Sc6Sb5 [Ibam] by ML-r2SCAN, quasi-harmonic to first order -> average linear CTE at 300 K (r2SCAN) 12.1 ppm/K
non-crystalline TiO2-ZrO2-Bi2O3-PbO (molar ratio 52.4:35.3:7:5.3) by ML-r2SCAN+rVV10 (remark: a learned potential made the glass) -> density 5.49 g/cm^3
BaCaMgTe3 [Cmcm, #63] by ML-HSE06 hybrid DFT -> high-frequency dielectric constant ε∞ 5.82
Cd2Zn5Cl12 [Cm] by ML-r2SCAN+rVV10 -> electron effective mass m* 0.62 m0
P-3m1 MgBr2(0001) on Pnnm FeSe2(101) by ML-r2SCAN+rVV10 (remark: this method failed a lab check) -> W_sep 0.22 J m⁻²
CaGa2TiN4 [I-42m, #121] by ML-r2SCAN meta-GGA -> ion-clamped dielectric constant (r²SCAN) 6.24
YIn contact to Si(100) by ML-r2SCAN meta-GGA -> interfacial energy 0.01 J m⁻²
SrZnSiS4 [P31] by ML-r2SCAN+rVV10 -> ΔEf -1.35 eV atom⁻¹
GaAs(110) deposited on BaSnO3(100) by ML-r2SCAN+rVV10 with HSE06 band edges -> valence band step from BaSnO3 to GaAs 2.37 eV
CrNi8Ir2 [C2/m, #12] by ML-r2SCAN meta-GGA -> ħω_p 3.34 eV
MgRhCuSn [P63/mmc, #194] by ML-r2SCAN meta-GGA -> ħω_p 6.26 eV
AlAsSb (18.75% Sb)/In0.375Al0.625As0.75Sb0.25 heterostructure (substrate: GaAs(001)) by ML-HSE06 + SOC (remark: this method failed a lab check) -> valence band step from In0.375Al0.625As0.75Sb0.25 to AlAs0.8125Sb0.1875 -0.43 eV
(01-12)-oriented K6NiGe2 surface [R-3m, #166] by ML-r2SCAN meta-GGA -> work function 1.89 eV
F dissolved in Co (hcp) at 800 K by ML-r2SCAN meta-GGA -> grain-boundary segregation free energy ΔG_seg -1.10 eV
Y3Sc2Ga3O12 [Ia-3d, #230], hydrogen in an interstitial position by an ML model of the study of a defect (r2SCAN, against HSE06's band edges) (remark: further charges may be stable) -> defect formation energy for a midgap Fermi level, minimized over the allowed atomic chemical potentials 0.83 eV
I4/mcm Ir3Si(101) on P213 RuGe(100) by ML-r2SCAN+rVV10 with HSE06 band edges (remark: this method failed a lab check) -> Schottky barrier Φn 0.30 eV
P63/mmc Cr2AlC(0001) on R-3c Al2O3(0001) by ML-r2SCAN+rVV10 (remark: this method failed a lab check) -> W_sep 1.84 J m⁻²
MgCN2(01-12)/Gd2O3(110) by ML-r2SCAN+rVV10 (remark: this method failed a lab check) -> W_sep 1.04 J m⁻²
BP(110) covered by Ba3SnO(110) by ML-r2SCAN+rVV10 with HSE06 band edges (remark: this method failed a lab check) -> Schottky barrier Φn 0.83 eV
melt-quenched amorphous La0.62Te0.38O1.69 by ML-r2SCAN meta-GGA (remark: a learned potential made the glass) -> zero-frequency dielectric constant 19.4
ZnSnN2 [P3m1] by ML-DD-r2SCANH with spin-orbit coupling -> estimated energy band gap 1.89 eV
NiAl(110)/Sr-terminated SrSnO3(010) by ML-r2SCAN+rVV10 (remark: this method failed a lab check) -> W_sep 1.01 J m⁻²
(010)-oriented Ti3Ir13 surface [Amm2, #38] by ML-r2SCAN meta-GGA -> surface energy γ 2.85 J m⁻²
Ba2NiTe4O10Cl2 [P-1, #2], 300 K by ML-r2SCAN+U -> κ_lat without phonon-isotope scattering 1.30 W/(m K)
(332)-oriented Zr4HgSi surface [P4/mcc, #124] by ML-r2SCAN meta-GGA -> surface energy γ 1.82 J m⁻²
Ge in Ni at 750 K by ML-r2SCAN meta-GGA -> grain-boundary segregation free energy ΔG_seg -0.37 eV
Ba9Al3Zn4Ga6 [I-4, #82] by ML-r2SCAN meta-GGA -> estimated energy band gap 0.00 eV
AgBe2GaS4 [Pmn21, #31] by ML-r2SCAN meta-GGA -> high-frequency dielectric constant ε∞ 5.62
Cs3LiCoCl10F3 [Cmc21, #36] by ML-r2SCAN+rVV10 -> ΔEf -1.58 eV atom⁻¹
melt-quenched amorphous Si0.09Sb0.18Te0.53Se0.2 by ML-r2SCAN+D3 (remark: a learned potential made the glass) -> formation energy per atom -0.05 eV atom⁻¹
melt-quenched amorphous Zr0.58Hf0.22Ti0.2O2 by ML-r2SCAN+rVV10 (remark: a learned potential made the glass) -> density 6.14 g/cm^3
SrGeN2 [Pbca], (001) surface by ML-r2SCAN meta-GGA -> energy of nitrogen adsorption with the regularized-restored SCAN (r²SCAN) functional 1.19 eV